Rough figures, taken from calculations and perturbed at random

Within approximate HSE06, a nearest-neighbor pair of arsenic substituting for silicon and arsenic substituting for silicon in 4H-SiC (remark: a level of As_Si–As_Si(0) may be missing) is found to have a binding energy in the neutral charge state of -0.26 eV.
Within approximate HSE06, a complex of an Al atom occupying a Hf site and Sr at a Hf site in monoclinic HfO2 (remark: the host may rearrange around Al_Hf–Sr_Hf(0); the host may rearrange around Sr_Hf(0)) is found to have a complex binding energy, Al_Hf(0) + Sr_Hf(0) → Al_Hf–Sr_Hf(0) of 1.78 eV.